crystal	space group	case	functional	remark	result
Si0.25Ge0.6875Sn0.0625/Si0.9375Sn0.0625 on Si0.75Ge0.25(001)	-	-	ML-HSE06+SOC	this method failed a lab check	electron barrier from the first layer into the second -0.28 eV
Rb₂AgCrCl₆ (rubidium silver chromium chloride)	No. 164	-	ML-r²SCAN	-	formation energy -1.68 eV/atom
amorphous Si₀.₅₄Al₀.₃₆Hf₀.₁O₁.₈₂	-	-	ML-r2SCAN+rVV10	a learned potential made the glass	formation energy -3.09 eV/atom
Mn₂Ru₃Ge (manganese ruthenium germanide)	No. 10	(001) slab	ML-r²SCAN	-	surface energy 2.12 J/m2